Machine-learning estimates, not calculations

| Crystal | Symmetry | Case | Method | Result |
|---|---|---|---|---|
| WS2 | - | P atom at an interstitial site carrying total charge +3, bulk 2H | ML-HSE06 | activation energy for migration 1.17 eV |
| Y3Al5O12 | Ia-3d | Sb migration by the interstitial mechanism, garnet, charge +5 | ML-HSE06 | hopping barrier for long-range diffusion 1.96 eV |
| 4H-SiC | - | Ti on interstitial sites carrying total charge 0 | ML-r2SCAN | migration barrier 2.64 eV |
| TiO2 | I41/amd | vacancy-mediated P diffusion, anatase, on O's site, paired with a vacancy of O, charge +1 | estimated r2SCAN | migration barrier 2.03 eV |
| BAs | F-43m | Hf_B–V_B complex [+1], zinc-blende | ML-r2SCAN | migration energy 3.82 eV |
| LaAlO3 | - | Cr interstitial with charge +2, rhombohedral | ML-r2SCAN | migration barrier 1.73 eV |
| rock-salt MgO | - | +3 state of Co in interstitial configuration | estimated r2SCAN | migration barrier 0.93 eV |
| HfO2 | P21/c | In on the Hf site paired with a Hf vacancy, q = -5, monoclinic | ML-estimated r2SCAN | activation energy for migration 2.34 eV |
| Si3N4 | P63/m | Pd in interstitial configuration carrying total charge +1, β-phase | estimated r2SCAN | hopping barrier for long-range diffusion 0.22 eV |
| GaSb | - | vacancy-assisted Cd on Ga sites (with V_Ga) [-2], zinc-blende | surrogate r2SCAN | rate-limiting migration barrier 1.83 eV |
| TiC | - | Cr_Ti bound to a nearest-neighbour Ti vacancy, rock-salt | surrogate r2SCAN | long-range migration barrier 5.06 eV |
| TaC | Fm-3m | Au_C-V_C pair, rock-salt | ML-estimated r2SCAN | migration energy 3.88 eV |
| Ni | - | F on the Ni site paired with a Ni vacancy, fcc | surrogate r2SCAN | migration barrier 0.98 eV |
| Al2O3 | R-3c | interstitial Mn atom in the +4 charge state, corundum | ML-predicted r2SCAN | energy barrier for diffusion (excluding formation) 3.7 eV |
| ZrO2 | P42/nmc | Ti(i), q = +2, tetragonal | surrogate r2SCAN | hopping barrier for long-range diffusion 2.12 eV |
| TiSi2 | Fddd | Mn migration by the vacancy mechanism, C54, on Si's site, paired with a vacancy of Si | ML-predicted r2SCAN | kinetic barrier to long-range diffusion 1.23 eV |
| SnO2 | P42/mnm | S interstitial in charge state +4, rutile | surrogate r2SCAN | diffusion barrier 1.59 eV |
| TaN | P-6m2 | Sb on the Ta site paired with a Ta vacancy, WC-type | surrogate r2SCAN | diffusion barrier 3.53 eV |
| fluorite CaF2 | - | mobile interstitial Pd in charge state 0 | ML-predicted r2SCAN | rate-limiting migration barrier 0.8 eV |
| rhombohedral YOF | - | +1 state of the P interstitial | ML-HSE06 | diffusion barrier 1.24 eV |
| InGaZnO4 | P2/m | interstitially diffusing Ta in charge state +4, ordered crystalline | estimated HSE06 | energy barrier for diffusion (excluding formation) 1.5 eV |
| GaAs | F-43m | migration of interstitial tantalum, zinc-blende, charge +1 | ML-predicted r2SCAN | migration barrier 1.61 eV |
| InP | - | Te on the P site paired with a P vacancy [+2], zinc-blende | ML-predicted r2SCAN | energy barrier for diffusion (excluding formation) 2.59 eV |
| In2O3 | Ia-3 | Ni interstitial in the 0 charge state, bixbyite | surrogate r2SCAN | hopping barrier for long-range diffusion 1.03 eV |